Machine-learning estimates, not calculations

Task: estimate the ML-r²SCAN+rVV10 result for K₂O(111) deposited on GaSb(111)A.
Answer: interfacial work of separation 1 J/m2

Q: What does ML-r²SCAN+rVV10 give for Al(111) deposited on Ba₃MgNb₂O₉(0001) (remark: this method failed a lab check: work of separation)?
A: The interfacial work of separation is 1.3 J/m2.

Task: estimate the ML-r²SCAN+rVV10 result for Ni₂B(211) deposited on MgTe₂(100) (remark: this method failed a lab check: work of separation).
Answer: interfacial work of separation 1.5 J/m2

Task: estimate the ML-r²SCAN+rVV10 result for HfGe₂(010) deposited on ZrRh₃(100).
Answer: interfacial work of separation 4.3 J/m2

Task: estimate the ML-r²SCAN+rVV10 result for V₃Ge(100) deposited on Ba₂Nb₅O₉(001).
Answer: interfacial work of separation 2.1 J/m2

Task: estimate the ML-r²SCAN+rVV10 result for Fe₂B(001) deposited on NiSi(001).
Answer: interfacial work of separation 3.9 J/m2

Q: What does ML-r²SCAN+rVV10 give for VIr₃(100) deposited on HfW₂(100)?
A: The interfacial work of separation is 6.2 J/m2.

Task: estimate the ML-r²SCAN+rVV10 result for the BaO-ended BaSnO₃(001)–NiAl(110) interface (remark: this method failed a lab check: a work of adhesion's change between two substrates).
Answer: interfacial work of separation 0.9 J/m2

Task: estimate the ML-r²SCAN+rVV10 result for the Ti₅Si₃(101̄0)–CuPd(110) interface (remark: this method has passed no lab check, and failed one on pairs that react).
Answer: interfacial work of separation 4.4 J/m2

Task: estimate the ML-r²SCAN+rVV10 result for FePt(100) deposited on AlSb(110) (remark: this method failed a lab check: work of separation).
Answer: interfacial work of separation 2.3 J/m2

Q: What does ML-r²SCAN+rVV10 give for Fm-3m BaO(100) on P4/nmm LaCuOSe(102)?
A: The interfacial work of separation is 1 J/m2.

Q: What does ML-r²SCAN+rVV10 give for TlBiTe₂(0001) deposited on PtO₂(010)?
A: The interfacial work of separation is 1.2 J/m2.